Compound & Symmetry & Case & Theory & Remark & Result \\
\hline
ordered NbI0.5Cl1.5 & P63/mmc & temperature: 300 & ML-r²SCAN+D4 & - & mean lattice thermal conductivity with one isotope of each element at 300 K by the Boltzmann equation in r2SCAN 6.9 W/(m K) \\
amorphous W41Y20P23Al16 & - & - & ML-r²SCAN & a learned potential made the glass & formation energy -0.30 eV/atom \\
β-Al0.25In0.25Ga1.5O3/β-Al0.5Ga1.5O3 on β-Al1.5In0.25Ga0.25O3(010) & - & - & an ML model of a dielectric-dependent hybrid with spin–orbit coupling & this method failed a lab check & hole barrier from the first layer into the second -0.01 eV \\
Zr5Te6(10-10)/Bi12SiO20(110) interface, fit 2 & - & - & ML-r²SCAN+rVV10 with HSE06 band edges & this method failed a lab check & electron barrier 0.81 eV \\
Sr3P2O8(0001)/orthorhombic BaTiO3(100) stack & - & - & ML-r²SCAN+rVV10 with HSE06 band edges & - & valence offset (film less substrate) -0.39 eV \\
ZrB2(0001)/Dy2O3(110) interface & - & - & ML-r²SCAN+rVV10 with HSE06 band edges & this method failed a lab check; 4f levels left out & electron barrier 1.14 eV \\
Mn2TiCu & Fm-3m & (331)-oriented surface & ML-r²SCAN & - & surface energy 1.88 J/m2 \\
Nb8AsC4 & I4/m & - & ML-r²SCAN & - & resistivity at 300 K 62 μΩ cm \\